Task: estimate the ML-r²SCAN result for ScN2 (space group P6/mmm).
Answer: cell volume per atom 11 A^3/atom

Q: What does ML-r²SCAN give for Lu3NbO7 (space group P-1)?
A: The polaron binding energy for holes is 305 meV.

Q: What does ML-HSE06 give for ordered CaBr1.6Cl0.4 (space group P4/n)?
A: The predicted direct band gap is 5.7 eV.

Task: estimate the ML-r²SCAN result for HfCoAl (space group P-62m).
Answer: DOS spin polarization at EF 3 %